- Ni3Sn4(20-1) (C2/m)/InN(10-10) (P63mc): ML-r2SCAN+rVV10 (remark: this method failed a lab check) interfacial work of separation 1.98 J m⁻²
- P42/mnm RuO2(100) on P42/nmc Nb4O5(100): ML-r2SCAN+rVV10 (remark: this method failed a lab check) interfacial work of separation 4.50 J m⁻²
- NbPd3(001) (I4/mmm)/Cu2ZnSnS4(100) (I-4): ML-r2SCAN+rVV10 (remark: this method failed a lab check) interfacial work of separation 2.80 J m⁻²
- PdSi(111) (Pnma)/Ni3P(100) (I-4), coincidence cell 2: ML-r2SCAN+rVV10 (remark: this method failed a lab check) interfacial work of separation 3.26 J m⁻²
- ZnSe(110) (F-43m)/ZnAl2S4(100) (Fd-3m): ML-r2SCAN+rVV10 (remark: this method failed a lab check) interfacial work of separation 0.68 J m⁻²
- Rh(110) (Fm-3m)/CaF2(111) (Fm-3m): ML-r2SCAN+rVV10 (remark: this method failed a lab check) interfacial work of separation 0.72 J m⁻²
- R-3m MgAl2Se4(0001) on P-1 Te3SeO8(001): ML-r2SCAN+rVV10 (remark: this method failed a lab check) interfacial work of separation 0.20 J m⁻²
- ZrO2(100) (P42/nmc)/YF3(101) (Pnma): ML-r2SCAN+rVV10 (remark: this method failed a lab check) interfacial work of separation 1.33 J m⁻²
- TiTc(110) (Pm-3m)/Ho(10-11) (P63/mmc), coincidence cell 3: ML-r2SCAN+rVV10 (remark: this method failed a lab check) interfacial work of separation 3.37 J m⁻²
- CdBr2(0001) (P63mc) [4H polytype]/SiO2(10-10) (P3221): ML-r2SCAN+rVV10 (remark: this method failed a lab check) interfacial work of separation 0.36 J m⁻²
- P6/mmm ThNi2(10-10) on Fm-3m Ac(111): ML-r2SCAN+rVV10 (remark: this method failed a lab check) interfacial work of separation 3.42 J m⁻²
- NbN(10-10) (P-6m2)/Rb2O(110) (Fm-3m): ML-r2SCAN+rVV10 (remark: this method failed a lab check) interfacial work of separation 1.05 J m⁻²
- BaSrTi2O6(100) (I4mm) [perovskite (110)]/FePt(100) (P4/mmm): ML-r2SCAN+rVV10 (remark: this method failed a lab check) interfacial work of separation 1.96 J m⁻²
- Pnma Ir2Si(001) on P2/c ScTaO4(010): ML-r2SCAN+rVV10 (remark: this method failed a lab check) interfacial work of separation 1.16 J m⁻²
- BaAg5(0001) (P6/mmm)/RhTe(10-10) (P63/mmc): ML-r2SCAN+rVV10 (remark: this method failed a lab check) interfacial work of separation 1.51 J m⁻²
- F-43m AlAs(110) on Fm-3m CaF2(110): ML-r2SCAN+rVV10 (remark: this method failed a lab check) interfacial work of separation 1.10 J m⁻²